Surrogate-model predictions

Q: What does ML-estimated r2SCAN+rVV10 give for I41md NbP(001) on P-4m2 Ga2AsP(100) [zincblende (110)] (remark: this method failed a lab check: work of separation)?
A: The work of separation is 2.94 J/m².

Task: estimate the ML-estimated r2SCAN+rVV10 result for orthorhombic CaTiO$_{3}$(010) with an orthorhombic Ti$_{9}$Se$_{2}$(010) overlayer (remark: this method failed a lab check: work of separation).
Answer: work of separation 2 J/m²

Q: What does ML-estimated r2SCAN+rVV10 give for tetragonal ScVO$_{4}$(101) with a thortveitite-type In$_{2}$Si$_{2}$O$_{7}$(010) overlayer?
A: The work of separation is 1.35 J/m².

Q: What does ML-estimated r2SCAN+rVV10 give for rhombohedral Ba$_{2}$NF(01$\bar{1}$2) with a cubic CeO$_{2}$(111) overlayer?
A: The work of separation is 0.8 J/m².

Task: estimate the ML-estimated r2SCAN+rVV10 result for NaCl-type LiH(100) with a CsCl-type NdCd(110) overlayer (remark: this method failed a lab check: work of separation).
Answer: work of separation 0.76 J/m²

Q: What does ML-estimated r2SCAN+rVV10 give for cubic ZrIr$_{3}$(100) with a tetragonal CrO$_{2}$(100) overlayer?
A: The work of separation is 2.86 J/m².

Q: What does ML-estimated r2SCAN+rVV10 give for Cmc21 Zn2PN3(100) on Pnna BiTaO4(010)?
A: The work of separation is 1.13 J/m².

Task: estimate the ML-estimated r2SCAN+rVV10 result for fcc Cu(110) with a hcp Lu(10$\bar{1}$1) overlayer.
Answer: work of separation 3.45 J/m²